Approximate values: calculated results with some random noise added.

As for MoTeS/WTeSe bilayer, the electron barrier from WTeSe into MoTeS with approximate r2SCAN+rVV10 with HSE06 band edges comes out at about -0.9 eV.
System: a carbon atom occupying an oxygen lattice site paired with a lanthanum atom occupying a zirconium lattice site in monoclinic O2Zr (remark: the host may rearrange around C_O–La_Zr(+5); C_O–La_Zr(+5) may not be converged); functional: approximate PBE0; charge-state transition level (+3/+5) referenced to the VBM: 3.1 eV.
When a Σ11(113) grain boundary in Co with P for its roomy atom is treated with approximate r2SCAN (VASP, grain ang: 14, mesh ang: 42, relaxed ang: 9), the grain boundary segregation energy per defect is about -0.7 eV.
System: a phosphorus atom occupying a carbon lattice site paired with a scandium atom occupying a silicon lattice site in 4H-CSi; functional: approximate HSE; complex binding energy (positive = bound) for neutral defects: 3.10 eV.
Approximate HSE predicts the energy barrier for migration along [0 0 1] for Li_i diffusion in wurtzite AlN (+1 charge state) to be 1.27 eV.
The approximate PBE0 data give the complex binding energy (positive = bound) for Ti_Hf^-2 + O_i^-2 → (Ti_Hf–O_i)^-4 for a titanium atom occupying a hafnium lattice site paired with an oxygen self-interstitial in monoclinic HfO2 as about -0.2 eV.
